crystal  symmetry  method  Debye temp. (from avg. phonon frequency) [K]
H6WC3O  P2_1  ML-r²SCAN+rVV10  2140
Cs3 F19 Mn4 Na3 O3  P2  ML-r²SCAN+U  539